Approximate values from a learned model for materials that may not exist

With ML-DFT (r2SCAN), we obtain for CdGaAlS<sub>4</sub> [P4/mnc, #128] a static dielectric constant of 8.0. With ML-DFT (r2SCAN), we obtain for HfH<sub>2</sub>TeO<sub>6</sub> [Cm, #8] a static dielectric constant of 10.8. With ML-DFT (r2SCAN), we obtain for CuAgIn<sub>2</sub>S<sub>4</sub> [Fmm2, #42] a static dielectric constant of 11.3. Calculations on cadmium selenochromite [Cm, #8] with ML-r²SCAN+U and HSE06 yield a static dielectric constant of 13.5. With ML-DFT (r2SCAN), we obtain for AgSbSiO<sub>5</sub> [Pnna, #52] a static dielectric constant of 8.9. Calculations on K<sub>2</sub>FeF<sub>5</sub> [Pnma, #62] with ML-r²SCAN+U and HSE06 yield a static dielectric constant of 7.4. With ML-DFT (r2SCAN), we obtain for Rb6Y8Ni3Pd2O20 [R3m] a static dielectric constant of 13.9. With ML-r²SCAN+U, with HSE06's ε∞, we obtain for monoclinic KGdW a static dielectric constant of 13.0. Calculations on BT2 [Pnma, #62] with ML-r²SCANh yield a static dielectric constant of 18.4. With ML-DFT (r2SCAN), we obtain for Al<sub>5</sub>C<sub>3</sub>N [P6<sub>3</sub>/mmc, #194] a static dielectric constant of 18.5. With ML-DFT (r2SCAN), we obtain for Sn<sub>28</sub>B<sub>4</sub>C<sub>31</sub> [P-43m, #215] a static dielectric constant of 13.8. Calculations on SbB<sub>2</sub>O<sub>3</sub>F<sub>3</sub> [P-1, #2] with ML-DFT (r2SCAN) yield a static dielectric constant of 7.6.